Machine-learning estimates, not calculations

At the ML-HSE06 level, a Be atom occupying a Si lattice site paired with an O atom occupying a Si lattice site (BeSi–OSi) in 3C-SiC (remark: shallow levels aren't counted) shows a donor level (+1/0) above E_v of 0.35 eV. At the surrogate HSE06 level, Sc on Zr's site next to a vacancy of Zr in HfZrO4 (space group Pc) (an ordered alloy) (remark: shallow levels aren't counted) shows a triple acceptor level (-2/-3) below E_c of 3.69 eV.